Surrogate-model predictions

{"formula": "Ti₂N(110) [P4₂/mnm] grown on MoO₂(101̄) [P2₁/c]", "xc": "surrogate r²SCAN+rVV10", "work of separation [J/m²]": 3.58}
{"formula": "Ni₃S₂(213̄1) [R32] grown on ZrO₂(101) [P4₂/nmc]", "xc": "surrogate r²SCAN+rVV10", "remark": "this method failed a lab check: work of separation", "work of separation [J/m²]": 0.42}
{"formula": "GeO₂(100) [P4₂/mnm] grown on SnF₄(001) [I4/mmm]", "xc": "surrogate r²SCAN+rVV10", "work of separation [J/m²]": 0.18}
{"formula": "Fm-3m ScSe(100) on Fd-3m Ti2C(100)", "xc": "surrogate r²SCAN+rVV10", "work of separation [J/m²]": 1.53}
{"formula": "YPo(100) [Fm3̄m] grown on YIr₂(110) [Fd3̄m]", "xc": "surrogate r²SCAN+rVV10", "work of separation [J/m²]": 2.6}
{"formula": "I41md TaP(103) on C2/m In2Si2O7(110)", "xc": "surrogate r²SCAN+rVV10", "remark": "this method failed a lab check: work of separation", "work of separation [J/m²]": 1.34}
{"formula": "FeNi₃(111) [Pm3̄m] grown on Li₂CeP₂(0001) [P3̄m1]", "xc": "surrogate r²SCAN+rVV10", "remark": "this method failed a lab check: work of separation", "work of separation [J/m²]": 2}
{"formula": "C2/c Ta2O5(110) on Pnma BaH2(001)", "xc": "surrogate r²SCAN+rVV10", "work of separation [J/m²]": 1.56}
{"formula": "LaRh₂(100) [Fd3̄m] grown on Pt₂Si(100) [I4/mmm]", "xc": "surrogate r²SCAN+rVV10", "work of separation [J/m²]": 3.08}
{"formula": "P63/mmc BN(0001) on P-1 Ca2V2O7(001)", "xc": "surrogate r²SCAN+rVV10", "work of separation [J/m²]": 0.35}
{"formula": "RbN₃(001) [I4/mcm] grown on GeO₂(100) [P4₂/mnm]", "xc": "surrogate r²SCAN+rVV10", "work of separation [J/m²]": 0.68}
{"formula": "ScPd₃(100) [Pm3̄m] grown on BaH₂(001) [Pnma]", "xc": "surrogate r²SCAN+rVV10", "remark": "this method failed a lab check: work of separation", "work of separation [J/m²]": 1.74}
{"formula": "Imm2 Cu2SnTe3(101) on Im-3m Mo(111)", "xc": "surrogate r²SCAN+rVV10", "work of separation [J/m²]": 2.9}
{"formula": "Cu(111) [Fm3̄m] grown on Nb₄O₅(100) [P4₂/nmc]", "xc": "surrogate r²SCAN+rVV10", "work of separation [J/m²]": 2.8}
{"formula": "HfC(100) [Fm3̄m] grown on LaMg(100) [Pm3̄m]", "xc": "surrogate r²SCAN+rVV10", "work of separation [J/m²]": 1.79}
{"formula": "LiPd(0001) [P6̄m2] grown on Ti₃AlN(110) [Pm3̄m]", "xc": "surrogate r²SCAN+rVV10", "work of separation [J/m²]": 4.08}
{"formula": "Pm-3m BaSnO3(100) on Pm-3m Ca3PN(100)", "xc": "surrogate r²SCAN+rVV10", "work of separation [J/m²]": 2.36}
{"formula": "Ni(111) [Fm3̄m] grown on MoP(101̄1) [P6̄m2]", "xc": "surrogate r²SCAN+rVV10", "work of separation [J/m²]": 4.26}
{"formula": "W(100) [Im3̄m] grown on In₂Ge₂O₇(110) [C2/m]", "xc": "surrogate r²SCAN+rVV10", "remark": "this method failed a lab check: work of separation", "work of separation [J/m²]": 3.05}
{"formula": "Pnma Co2Si(001) on I41md NbP(001)", "xc": "surrogate r²SCAN+rVV10", "work of separation [J/m²]": 4.14}
{"formula": "Ba₂ZnSb₂(010) [Ibam] grown on ZnAl₂S₄(100) [Fd3̄m]", "xc": "surrogate r²SCAN+rVV10", "work of separation [J/m²]": 0.84}
{"formula": "TiSe(101̄0) [P6₃/mmc] grown on V₅Si₃(100) [I4/mcm]", "xc": "surrogate r²SCAN+rVV10", "work of separation [J/m²]": 2.66}
{"formula": "ScNiBi(100) [F4̄3m] grown on BiOBr(001) [P4/nmm]", "xc": "surrogate r²SCAN+rVV10", "work of separation [J/m²]": 0.61}
{"formula": "Pnma Cr3C2(100) on P-6m2 WC(10-10)", "xc": "surrogate r²SCAN+rVV10", "work of separation [J/m²]": 5.35}